Estimated by a model fitted to DFT

hexagonal InN (10-10) on a tetragonal Th2N2Te (101) substrate by estimated r²SCAN+rVV10 -> work of separation 1.3 J/m²
NiSi (210) (MnP structure)/Rh (111) interface by estimated r²SCAN+rVV10 (remark: this method has passed no lab check, and failed one on pairs that react) -> work of separation 4.2 J/m²
tetragonal Cr5B3 (112) on a hexagonal MoP (10-10) substrate by estimated r²SCAN+rVV10 -> work of separation 4.1 J/m²
trigonal ZrS2 (0001) on a tetragonal Ca4P2O (001) substrate by estimated r²SCAN+rVV10 -> work of separation 0.6 J/m²
Pm-3m NbIr3(110) on Pnma Ca3SiO(001) by estimated r²SCAN+rVV10 (remark: this method failed a lab check: work of separation) -> work of separation 2.7 J/m²
Pm-3m Cu3Au(110) on Pmmn Cu3Sn(100) by estimated r²SCAN+rVV10 -> work of separation 2.5 J/m²
P4/mbm Hf3Ge2(100) on Im-3m Mo(110) by estimated r²SCAN+rVV10 -> work of separation 4 J/m²
R-3m PdCoO2(01-12) on Pm-3n Mo3Si(110) by estimated r²SCAN+rVV10 -> work of separation 3.2 J/m²
tetragonal Pa (101) on a cubic LuMg (100) substrate by estimated r²SCAN+rVV10 -> work of separation 3.1 J/m²
cubic YZn (110) on a tetragonal CoPt (101) substrate by estimated r²SCAN+rVV10 -> work of separation 3.7 J/m²
tetragonal CoSn2 (100) on an orthorhombic CoGe2 (110) substrate by estimated r²SCAN+rVV10 -> work of separation 2.5 J/m²
P63mc ZnO(0001)A on I4/mmm Na4OI2(001) by estimated r²SCAN+rVV10 -> work of separation 0.6 J/m²
hexagonal NiSb (10-10) on an orthorhombic Hf3AlN (001) substrate by estimated r²SCAN+rVV10 -> work of separation 2.1 J/m²
cubic Cu (111) on a tetragonal Ba2TiSi2O8 (100) substrate by estimated r²SCAN+rVV10 (remark: this method failed a lab check: work of separation) -> work of separation 0.7 J/m²
cubic ErMg (100) on a tetragonal TaAs (001) substrate by estimated r²SCAN+rVV10 -> work of separation 3.3 J/m²
cubic YNi2 (111) on a cubic ZrCoBi (100) substrate by estimated r²SCAN+rVV10 (remark: this method failed a lab check: work of separation) -> work of separation 2.6 J/m²